## SnP$_{3}$ on top of β-Ga$_{2}$O$_{3}$(100)
ML-r²SCAN with HSE06 band edges results
remark: this method failed a lab check
n-type Schottky barrier height: 0.8 eV

## VPd2 on Si(111), with segregated Ba
ML-r²SCAN with HSE06 band edges results
remark: this method failed a lab check
n-type Schottky barrier height: 0.5 eV